# Estimates from a network trained on simulations

crystal & theory & remark & interfacial work of separation [J m⁻²] \\
\hline
Mo2C(010) [Pbcn] with a Li3NbO4(100) [I-43m] overlayer & ML-r2SCAN+rVV10 & this method failed a lab check & 2.02 \\
ZnAl2Te4(001) [I-4] with a CaMg2Bi2(0001) [P-3m1] overlayer, lattice match 2 & ML-r2SCAN+rVV10 & this method failed a lab check & 0.85 \\
Fm-3m MgO(100) on R-3m AgScO2(01-12) & ML-r2SCAN+rVV10 & this method failed a lab check & 0.87 \\
P-6m2 WC(11-20) on Cmcm SnSe(010), fit 2 & ML-r2SCAN+rVV10 & this method failed a lab check & 1.82 \\
Fm-3m KCl(110) on F-43m BeS(110) & ML-r2SCAN+rVV10 & this method failed a lab check & 0.28 \\
Ti3AlC(100) [Pm-3m] with a Mo5Si3(110) [I4/mcm] overlayer & ML-r2SCAN+rVV10 & this method failed a lab check & 4.05 \\
Hf5Al3N(10-10) [P63/mcm] with a Pd13Te3(111) [Fd-3m] overlayer & ML-r2SCAN+rVV10 & this method failed a lab check & 4.26 \\
MgGeO3(110) [C2/c] with a Hf2Si(101) [I4/mcm] overlayer & ML-r2SCAN+rVV10 & this method failed a lab check & 1.88 \\
P42/mnm MgSb2O6(100) on F-43m ScNiBi(110) & ML-r2SCAN+rVV10 & this method failed a lab check & 2.68 \\
Pb2O3(100) [P21/c] with a K2SiF6(110) [Fm-3m] overlayer & ML-r2SCAN+rVV10 & this method failed a lab check & 0.31 \\
Mo2N(001) [I41/amd] with an YSi2(10-10) [P6/mmm] overlayer & ML-r2SCAN+rVV10 & this method failed a lab check & 2.90 \\
CaF2(111) [Fm-3m] with a CdCN2(11-20) [R-3m] overlayer & ML-r2SCAN+rVV10 & this method failed a lab check & 0.50 \\
ZrN(100) [Fm-3m] with a RbLaO2(0001) [R-3m] overlayer & ML-r2SCAN+rVV10 & this method failed a lab check & 0.22 \\
Th(100) [Fm-3m] with a Cu2CdGeSe4(001) [I-42m] overlayer & ML-r2SCAN+rVV10 & this method failed a lab check & 2.71 \\
P-3m1 ZrS2(0001) on Cmce Ba5Sb4(201) & ML-r2SCAN+rVV10 & this method failed a lab check & 0.80 \\
Pm-3m Rb3AuO(110) on I-42d CuInS2(110) & ML-r2SCAN+rVV10 & this method failed a lab check & 0.62 \\
CaAg(001) [Cmcm] with a MoSi2(001) [I4/mmm] overlayer & ML-r2SCAN+rVV10 & this method failed a lab check & 2.29 \\
NaRhO2(0001) [R-3m] with a PdCoO2(0001) [R-3m] overlayer & ML-r2SCAN+rVV10 & this method failed a lab check & 1.67 \\
K2HgO2(110) [I4/mmm] with a SrSb2O6(10-12) [P-31m] overlayer & ML-r2SCAN+rVV10 & this method failed a lab check & 0.90 \\
Bi2TeO6(010) [Cmce] with a Mg(0001) [P63/mmc] overlayer & ML-r2SCAN+rVV10 & this method failed a lab check & 3.83 \\
MnPS3(001) [C2/m] with a NbGa3(112) [I4/mmm] overlayer & ML-r2SCAN+rVV10 & this method failed a lab check & 0.56 \\
CaS(100) [Fm-3m] with an AlN(10-10) [P63mc] overlayer, lattice match 2 & ML-r2SCAN+rVV10 & this method failed a lab check & 0.85 \\
BAs(110) [F-43m] with a Sn(100) [I41/amd] overlayer & ML-r2SCAN+rVV10 & this method failed a lab check & 1.07 \\
BaF2(110) [Fm-3m] with a HoS(100) [Fm-3m] overlayer, lattice match 2 & ML-r2SCAN+rVV10 & this method failed a lab check & 0.65 \\